| compound | method | remark | interface separation energy [J/m^2] |
|---|---|---|---|
| YLF(112) with a barium(110) overlayer | ML-r2SCAN+rVV10 | this method failed a lab check | 0.50 |